Values estimated by a neural network for materials that may not exist (not simulated directly):

When Na4GaCo2Si3O12I in Cc is calculated with ML-r2SCAN, the compression modulus is 60 GPa. When C₁₂H₁₀N₄ in Imm2 is calculated with ML-r2SCAN+rVV10, the compression modulus is 14.3 GPa.